Surrogate-model predictions

Formula  Functional  Remark  Result
P63/mmc dysprosium(10-10) on top of P6/mmm vanadium diboride (10-11)  estimated r²SCAN+rVV10  -  work of separation per unit area 3.4 J m⁻²
R-3m PdCoO2(01-12) on top of P63/mmc molybdenum diselenide (0001)  estimated r²SCAN+rVV10  this method failed a lab check: work of separation  work of separation per unit area 0.63 J m⁻²
Fd-3m Co3O4(100) on Pm-3m BaSnO3(100)  estimated r²SCAN+rVV10  -  work of separation per unit area 2.3 J m⁻²
titanium(0001) on top of wolframite-structured indium tantalate (−111)  estimated r²SCAN+rVV10  this method failed a lab check: a work of adhesion's change between two substrates  interface separation energy 3.61 J m⁻²
P-421m barium tritelluride (001) on top of I-42d CaGeN2(001)  estimated r²SCAN+rVV10  -  work of separation per unit area 1.1 J m⁻²
Pm-3m BaMoO3(111) on top of P63/mmc copper(II) sulfide (0001)  estimated r²SCAN+rVV10  -  work of separation per unit area 2.58 J m⁻²
Im-3m sodium(100) on top of Fm-3m nickel(111)  estimated r²SCAN+rVV10  -  work of separation per unit area 1.4 J m⁻²
P6/mmm NbAu2(11-20) on top of I41/amd tin(100)  estimated r²SCAN+rVV10  -  work of separation per unit area 2.27 J m⁻²